ML-DD-RSH-CAM with spin-orbit coupling predicts that Mg5Pb2Se3I8 [P-3m1] has an estimated bandgap energy of 2.21 eV. ML-HSE06 + SOC gives the junction between Al₀.₆₈₇₅Ga₀.₃₁₂₅Sb and In₀.₃₇₅Ga₀.₆₂₅As grown on InP₀.₇₅Sb₀.₂₅(001) (remark: this method failed a lab check) a valence band step from In₀.₃₇₅Ga₀.₆₂₅As to Al₀.₆₈₇₅Ga₀.₃₁₂₅Sb of 0.20 eV. ML-HSE06 predicts that triclinic NaLiS₂O₇ [P1̄, No. 2] has an estimated bandgap energy of 7.79 eV. ML-r2SCAN+rVV10 gives amorphous Zr44Ti38Nb18 oxide (remark: a learned potential made the glass) a ρ of 4.80 g/cc. ML-r2SCAN predicts that rhombohedral Li₂InIrS₄ [R3̄m, No. 166] has a CBM effective mass of 0.59 m_e. ML-HSE06 gives the (100) surface of Ca2SiS4 [P21] (from the bulk band edges) an ionisation energy of 6.09 eV. ML-r2SCAN, averaged at 300 K, over all directions gives monoclinic AlAs₁₅O₂₄ [Pm, No. 6] an average hole effective mass of 6.6 m_e. ML-r2SCAN+U gives orthorhombic CdTm₂CoO₅ [Pnma, No. 62] (remark: 4f levels left out) an estimated bandgap energy of 2.16 eV. ML-r2SCAN with hybrid band edges gives amorphous Si0.7Ta0.3O1.56N0.39 on GaN (remark: a learned potential made the glass; this method failed a lab check) a conduction band step from GaN to Si₀.₇Ta₀.₃O₁.₅₆N₀.₃₉ of 2.07 eV. ML-HSE06 + SOC gives Ge0.9375Sn0.0625/Si on Ge0.90625Sn0.09375(001) (remark: this method failed a lab check) a valence band step from Si to Ge₀.₉₃₇₅Sn₀.₀₆₂₅ of 0.49 eV. ML-HSE06 gives amorphous Te oxynitride with 28% N (remark: a learned potential made the glass) an estimated energy gap including band tails of 2.62 eV. ML-HSE06 predicts that orthorhombic Ca₁₀Sn₆F [Fmmm, No. 69] has an estimated bandgap energy of 0.00 eV.